| compound | symmetry | theory | result |
|---|---|---|---|
| single-layer platinum diselenide/Nb2CS2 | - | ML-r2SCAN+rVV10 | rigid work of separation 0.31 J/m^2 |
| orthorhombic NdSb3V | Pbcm | ML-r2SCAN+rVV10 | bulk elastic modulus 71 GPa |